Surrogate-model predictions

| Formula | Functional | Remark | Ideal work of separation (W_sep) [J/m2] |
|---|---|---|---|
| TaSb2(001) [C2/m] deposited on Si(111) [Fd-3m] | surrogate r²SCAN+rVV10 | this method failed a lab check: work of separation | 3.09 |
| NiB(010) [Cmcm] deposited on Cu3NbSe4(100) [P-43m] | surrogate r²SCAN+rVV10 | this method failed a lab check: work of separation | 1.05 |
| PtSi(011) [Pnma] deposited on Pt(111) [Fm-3m] | surrogate r²SCAN+rVV10 | - | 3.59 |
| SrMoO4(001) [I41/a] deposited on AlInN2(010) [Pmc21] [wurtzite (10-10)] | surrogate r²SCAN+rVV10 | - | 0.91 |
| SnO(001) [P4/nmm] deposited on CuAlTe2(001) [I-42d] | surrogate r²SCAN+rVV10 | - | 0.25 |
| TmIn3(110) [Pm-3m] deposited on CaAg(001) [Cmcm] | surrogate r²SCAN+rVV10 | - | 1.63 |
| P-6m2 MoC(10-10) on Pm-3m LaPb3(111) | surrogate r²SCAN+rVV10 | - | 2.05 |
| PtCoO2(0001) [R-3m] deposited on SrGeTeO6(0001) [P312] | surrogate r²SCAN+rVV10 | this method failed a lab check: work of separation | 0.99 |